ML-r2SCAN meta-GGA predicts that monoclinic HfCuPt₆ (C2/m) has an intraband plasma frequency of 3.85 eV. ML-r2SCAN meta-GGA predicts that NiLa3Co2 (Ibam) has an intraband plasma frequency of 2.29 eV. ML-r2SCAN meta-GGA gives monoclinic LaMg₂In₃ (C2/m) an intraband plasma frequency of 3.45 eV. ML-r2SCAN meta-GGA predicts that cubic Sr₂FeCuZn₆ (Fm-3m) has an intraband plasma frequency of 2.95 eV. ML-r2SCAN meta-GGA predicts that orthorhombic MnCoZn₃ (Cmcm) has an intraband plasma frequency of 3.91 eV. ML-r2SCAN meta-GGA predicts that tetragonal La₂RuInC (P4/mmm) has an intraband plasma frequency of 4.33 eV. ML-r2SCAN meta-GGA gives hexagonal Ti₆IrSn₂ (P-62m) an intraband plasma frequency of 2.24 eV. ML-r2SCAN, from the Fermi surface predicts that orthorhombic TiVCo₂Ge₂Pd₂ (Imma) has a mean plasma frequency of 2.14 eV. ML-r2SCAN meta-GGA gives tetragonal Ta₂W₃Ni₄ (I4mm) an intraband plasma frequency of 3.42 eV. ML-r2SCAN meta-GGA gives orthorhombic CaMgCu (Cmcm) an intraband plasma frequency of 5.23 eV. ML-r2SCAN meta-GGA predicts that tetragonal NiRh₄CuAl₂ (P4/mmm) has an intraband plasma frequency of 4.51 eV. ML-r2SCAN meta-GGA predicts that hexagonal W₂Mn₃Pt (P6₃/mmc) has an intraband plasma frequency of 1.89 eV. ML-r2SCAN meta-GGA predicts that monoclinic Sc₆C₂Se₃S (P2) has an intraband plasma frequency of 2.86 eV. ML-r2SCAN meta-GGA gives orthorhombic NdCoSi (Pnma) an intraband plasma frequency of 1.83 eV. ML-r2SCAN meta-GGA predicts that Ti7V2Sn2C8 (P-3m1) has an intraband plasma frequency of 3.11 eV. ML-r2SCAN meta-GGA predicts that trigonal Nb₂Si₃Ag₆Rh₂₄W₂ (P3m1) has an intraband plasma frequency of 3.35 eV. ML-r2SCAN meta-GGA predicts that Cu6ZnSc (P-6m2) has an intraband plasma frequency of 5.18 eV. ML-r2SCAN meta-GGA gives orthorhombic Mg₂Pd₂Cu (Immm) an intraband plasma frequency of 6.53 eV. ML-r2SCAN meta-GGA gives tetragonal Mg₂Cu₃Ag₇IrAu₃ (P4/mmm) an intraband plasma frequency of 5.68 eV. ML-r2SCAN meta-GGA predicts that orthorhombic Ba₄Ca₁₆AlZn (Pmm2) has an intraband plasma frequency of 1.47 eV. ML-r2SCAN meta-GGA gives tetragonal Hf₃ZrAu₂ (P4mm) an intraband plasma frequency of 3.60 eV. ML-r2SCAN meta-GGA predicts that CaPt2Zn4 (I4/mmm) has an intraband plasma frequency of 5.51 eV. ML-r2SCAN meta-GGA predicts that cubic HfAuGa₂ (F-43m) has an intraband plasma frequency of 5.57 eV. ML-r2SCAN meta-GGA gives hexagonal Ag₃Pd₂Rh₂Au₃ (P6₃/mmc) an intraband plasma frequency of 4.18 eV.